Approximate values: calculated results with some random noise added.

Evaluating the upper bound on the 3D migration barrier for migration of the In interstitial in monoclinic ZrO2 (P2_1/c, singly positive) with approximate DFT (r2SCAN) gives 2.43 eV.
Modelling diffusion of the In_Hf-V_Hf complex in monoclinic HfO2 (P2_1/c, net charge -5) (remark: The guest and the vacancy have formal charges of one sign, so they may repel, and be kept together only by the definition) with approximate DFT (r2SCAN), one finds that the upper bound on the 3D migration barrier is 4.15 eV.
Turning to migration of the Au interstitial in rhombohedral YOF (R-3m, singly positive), the approximate DFT (r2SCAN) upper bound on the 3D migration barrier amounts to 2.7 eV.
Turning to migration of the Ti interstitial in monoclinic ZrO2 (P2_1/c, net charge +4), the approximate DFT (r2SCAN) upper bound on the 3D migration barrier amounts to 2.1 eV.
The value we adopt for the approximate DFT (r2SCAN) upper bound on the 3D migration barrier of migration of the In interstitial in tetragonal SnO (P4/nmm, singly positive) is 1.7 eV.
The predicted upper bound on the 3D migration barrier for Zn migration by the interstitial mechanism in SnO (P4/nmm, tetragonal, charge 0), using approximate DFT (r2SCAN), is 1.3 eV.
In this work, the upper bound on the 3D migration barrier for Zr migration by the interstitial mechanism in WSe2 (P63/mmc, bulk 2H, charge +2, unpaired electrons: 2) (remark: r2SCAN's barrier changed by -0.15 eV from the smaller supercell to the larger, so it may not be converged in the cell's size) at the approximate DFT (r2SCAN) level is 3.64 eV.
If approximate DFT (r2SCAN) is used for Au migration by the interstitial mechanism in CaF2 (Fm-3m, fluorite-type, charge -1) (remark: In r2SCAN a form with the displaced host atom further from the guest, or the host further rearranged, lies up to 0.6 eV below the lowest compact form; The lowest form's or the saddle's largest moves, in the smaller cell and then in HSE06, add up to over 0.8 Å, so HSE06's value is less sure), the resulting upper bound on the 3D migration barrier is 0.1 eV.
Result for Be migration by the interstitial mechanism in HfZrO4 (Pc, ordered ferroelectric, charge +2), approximate DFT (r2SCAN) level, activation barrier for migration along the (0 1 0) plane (upper bound): 0.82 eV.
For W migration by the interstitial mechanism in BeO (P63mc, wurtzite, charge +2, unpaired electrons: 2), approximate DFT (r2SCAN) gives the upper bound on the 3D migration barrier as about 1.7 eV.
For Be migration by the vacancy mechanism in YOF (R-3m, rhombohedral, on Y's site, paired with a vacancy of Y, charge -4) (remark: The guest and the vacancy have formal charges of one sign, so they may repel, and be kept together only by the definition; The lowest form's or the saddle's largest moves, in the smaller cell and then in HSE06, add up to over 0.8 Å, so HSE06's value is less sure), the upper bound on the 3D migration barrier expected from approximate DFT (r2SCAN) is about 3.35 eV.
Here the upper bound on the 3D migration barrier for migration of the B interstitial in hexagonal La2O3 (P-3m1, triply positive) (remark: The lowest form's or the saddle's largest moves, in the smaller cell and then in HSE06, add up to over 0.8 Å, so HSE06's value is less sure) is given by approximate DFT (r2SCAN) as about 2.9 eV.
For migration of the Al interstitial in orthorhombic Si2N2O (Cmc2_1, singly positive), the approximate DFT (r2SCAN) upper bound on the 3D migration barrier is about 3.14 eV.
If you need the activation barrier for migration along the (0 0 1) plane (upper bound) for diffusion of the Ge_Ni-V_Ni complex in orthorhombic NiSi (Pnma), approximate DFT (r2SCAN) gives 2.35 eV.
